Values estimated by a neural network for real and hypothetical materials:

| Formula | Method | Remark | Form. energy [eV/atom] |
|---|---|---|---|
| amorphous Si73La23Ta4 oxide | ML-r2SCAN | a learned potential made the glass | -3.10 |
| a-Mg0.65Si0.3Al0.05O1.32 | ML-r2SCAN | a learned potential made the glass | -2.92 |